Output of a DFT surrogate for possibly hypothetical materials (not simulated directly).

Compound  Symmetry  Theory  Energy of formation [eV per atom]
W3NiP4  Pm  ML-DFT (LDA)  -0.5
Bi16Ga15FeO48  P1  ML-DFT-r2SCAN  -1.7